Values estimated by a neural network.

crystalline TiAlRh2/a-HfO2 gate stack by ML-r2SCAN (remark: a learned potential made the glass) => work of separation W_sep without relaxation 2.84 J/m2
crystalline W3TaN4/a-HfO2 gate stack by ML-r2SCAN (remark: a learned potential made the glass) => work of separation W_sep without relaxation 1.36 J/m2
crystalline PdRe/a-Al2O3 gate stack, interfacial oxygen 2 nm⁻² by ML-r2SCAN (remark: a learned potential made the glass) => work of separation W_sep without relaxation 1.78 J/m2
Ru3Ag on amorphous Al2O3 by ML-r2SCAN (remark: a learned potential made the glass) => work of separation W_sep without relaxation 0.88 J/m2
AlIr/a-ZrO2 gate stack, interfacial oxygen 2 nm⁻² by ML-r2SCAN (remark: a learned potential made the glass) => work of separation W_sep without relaxation 3.73 J/m2
MgY/a-HfO2 gate stack by ML-r2SCAN (remark: a learned potential made the glass) => work of separation W_sep without relaxation 2.94 J/m2
crystalline Mo3YN4/a-ZrO2 gate stack by ML-r2SCAN (remark: a learned potential made the glass) => work of separation W_sep without relaxation 2.50 J/m2
crystalline HfTaC2/a-HfO2 gate stack by ML-r2SCAN (remark: a learned potential made the glass) => work of separation W_sep without relaxation 2.04 J/m2
Ta3Sc/a-SiO2 gate stack by ML-r2SCAN (remark: a learned potential made the glass) => work of separation W_sep without relaxation 3.25 J/m2
Sc3Ti/a-ZrO2 gate stack by ML-r2SCAN (remark: a learned potential made the glass) => work of separation W_sep without relaxation 5.01 J/m2
largely disordered IrTi on amorphous Al2O3 with 7 O/nm² between them by ML-r2SCAN (remark: a learned potential made the glass) => work of separation W_sep without relaxation 2.97 J/m2
crystalline WAlN2/a-ZrO2 gate stack, interfacial oxygen 4.5 nm⁻² by ML-r2SCAN (remark: a learned potential made the glass) => work of separation W_sep without relaxation 5.24 J/m2
CuSr on amorphous HfO2 by ML-r2SCAN (remark: a learned potential made the glass) => work of separation W_sep without relaxation 2.30 J/m2
Ni3In on amorphous Al2O3 by ML-r2SCAN (remark: a learned potential made the glass) => work of separation W_sep without relaxation 0.76 J/m2
Hf3Ru/a-ZrO2 gate stack, interfacial oxygen 2 nm⁻² by ML-r2SCAN (remark: a learned potential made the glass) => work of separation W_sep without relaxation 4.24 J/m2
HfW/a-SiO2 gate stack by ML-r2SCAN (remark: a learned potential made the glass) => work of separation W_sep without relaxation 3.05 J/m2
crystalline IrTi on amorphous HfO2 by ML-r2SCAN (remark: a learned potential made the glass) => work of separation W_sep without relaxation 3.99 J/m2
Ca3Hf/a-ZrO2 gate stack by ML-r2SCAN (remark: a learned potential made the glass) => work of separation W_sep without relaxation 3.60 J/m2
crystalline Mo3Nb/a-ZrO2 gate stack, interfacial oxygen 2 nm⁻² by ML-r2SCAN (remark: a learned potential made the glass) => work of separation W_sep without relaxation 3.00 J/m2
GaPd/a-ZrO2 gate stack by ML-r2SCAN (remark: a learned potential made the glass) => work of separation W_sep without relaxation 0.88 J/m2
Hf3Ta on amorphous HfO2 with 4.5 O/nm² between them by ML-r2SCAN (remark: a learned potential made the glass) => work of separation W_sep without relaxation 3.52 J/m2
Ba3Ta on amorphous ZrO2 by ML-r2SCAN (remark: a learned potential made the glass) => work of separation W_sep without relaxation 2.97 J/m2
crystalline Ag3Mo/a-SiO2 gate stack by ML-r2SCAN (remark: a learned potential made the glass) => work of separation W_sep without relaxation 0.42 J/m2
crystalline Ti3Mg/a-Al2O3 gate stack, interfacial oxygen 2 nm⁻² by ML-r2SCAN (remark: a learned potential made the glass) => work of separation W_sep without relaxation 3.41 J/m2